Approximate values from a learned model (not calculations)

Mg15PtTi16O48 (P1); ML-r²SCAN; me* 15.1 mₑ
Ta2MoO7 (Cm); ML-r2SCAN+U; me* 1.27 mₑ